Estimates from a network trained on simulations:

trigonal TaFeGa₃ in P3m1
functional: ML-r2SCAN meta-GGA
cohesive energy: 4.34 eV/atom

orthorhombic NH₄Mg₂F₅ in Pmmn
functional: ML-r2SCAN+rVV10
cohesive energy: 4.23 eV/atom

monoclinic K₂As₂O₅F₂ in Pm
functional: ML-r2SCAN meta-GGA
cohesive energy: 3.99 eV/atom

tetragonal VO₂Br in P4/n
functional: ML-r2SCAN+rVV10
cohesive energy: 5.06 eV/atom